Estimates, from a fitted model

# ML-estimated band gap [eV]; ML-estimated θ_D [K]; ML-estimated H_V [GPa]
Nd2Si2.3Al0.7O3.5N3.5 = 4.6 530 13
Bi2Se2.2O0.8 = 0.56 170 1.2
TeReSe = 0.80 240 4.0
Li0.49Na0.51AsSe2 = 1.5 200 1.0
Pb0.5Ba0.5Se = 1.5 180 1.2
KPb1.5Pd0.5Br5 = 2.0 120 0.54
SmMg2InTe5 = 1.3 190 1.9
SrIn2Se4 = 2.4 200 1.6
K0.9Cs0.1Sb = 0.80 150 1.0
Nd2TiCN2O4 = 2.7 400 6.3
Li2Sb4Se4S3 = 1.3 200 0.77
Cs2PCu2Se4 (P42/mcm) = 2.2 170 1.9
Ta5.9P0.1VSb3O25 = 3.6 410 7.9
ordered LiAl0.75Ga0.25Te2 = 2.5 200 2.0
K0.4Cs1.6TeSe3 = 1.7 130 1.0
Ga5CuTe8 = 1.1 210 2.4
Al0.85Ga0.15As0.3Sb0.7 (F-43m) = 1.5 310 4.5
CuSO3 = 3.2 340 3.5
Ba0.88Sr0.12ZrO3 = 4.9 530 9
SrMn2N2 = 1.0 420 8
CsFeI7Yb = 1.9 94 0.8
Pb0.33Sn0.67Se = 0.23 190 0.56
Cd11V5.9Bi0.1O26 = 3.0 350 4.5
Ga2B3HO8 (Pnma) = 5.7 630 11
Ga4Bi3Se10 = 1.3 190 1.7
Te2Nb2O9 (Cc) = 3.3 340 5.2
SrBiS3 = 1.2 230 1.6
Y2VCoO6 = 1.1 470 11
Cs2Sn0.77In0.23I5.89 = 1.2 99 0.65
La2.85Nd0.15InGe0.5S7 = 2.5 280 3.5
Mg0.7Cd2.3P2 = 1.1 260 2.3
CaLaClO2 = 5.5 350 3.4